According to ML-DFT (r2SCAN), glassy C28N24Se46H2 (2.424 g/cc) (remark: a learned potential made the glass) has an εs of 9.1.
According to ML-r2SCAN with HSE06 band edges, the Co_{Ti} defect in titanium orthosilicate (space group F-43m) (defect formation energy minimized over growth conditions) (remark: further charges may be stable) has a defect formation energy with EF halfway between the VBM and CBM of 1.75 eV.
At the ML-DFT (r2SCAN) level, Ta2Hf2W7Ge (space group P-3m1) shows a G of 101 GPa.
At the ML-r2SCAN+rVV10 level, the Ru(0001)/Ir2P(110) interface (remark: this method failed a lab check) shows an interfacial work of separation of 4.78 J/m².
According to ML-PBEsol + spin-orbit coupling, ZrWSi (space group Pnma) has an intrinsic resistivity at 300 K of 35.7 micro-ohm cm.
At the ML-r2SCAN+rVV10 with HSE06 band edges level, Y3Al5O12(110) on a Hf2N2S(0001) substrate shows a ΔEv (Y3Al5O12 relative to Hf2N2S) of -2.65 eV.
At the ML-r2SCAN+rVV10 level, Ta(111)/1L ZrNCl shows a work of separation without relaxation of 0.99 J/m².
According to ML-r2SCAN+rVV10 with HSE06 band edges, Fd-3m MgAl2O4(110) on P4mm BaTiO3(100), fit 4 has a ΔEv (MgAl2O4 relative to BaTiO3) of -0.77 eV.
At the ML-DFT (r2SCAN) level, Cu8Ga7RhO16 (space group P1) shows an electronic dielectric constant of 6.49.
According to ML-r2SCAN+rVV10 with HSE06 band edges, the LiNbO3(11−20)/Pd(001) interface has a Schottky barrier height for electrons of 1.37 eV.
According to ML-r2SCAN+U and HSE06, Mn(H2PO4)2 (space group C2/c) has an electronic dielectric constant of 2.45.
According to ML-DFT (r2SCAN), SrRhBi2 (space group Immm) has a formation energy per atom of -0.58 eV/atom.
According to ML-r2SCAN+U, Ga2GeO5 (space group Pmmn) has a formation energy per atom of -1.98 eV/atom.
At the ML-r2SCAN on a learned potential's paths level, O vacancy diffusion in ordered Ba0.75Sr0.25SiO3 (space group I4mm) (ion charge: -2, path: the easiest) shows a migration barrier Em of 0.68 eV.
At the ML-r2SCAN+rVV10 level, glassy (SiO2)0.83(Al2O3)0.146(La2O3)0.023 (remark: a learned potential made the glass) shows a Young's modulus of 73 GPa.
At the ML-r2SCAN with HSE06 band edges level, In vacancy in Ni3In2Si3O12 (space group Ia-3d) (in the growth that favours it most) (remark: further charges may be stable) shows a defect formation energy with EF halfway between the VBM and CBM of 2.67 eV.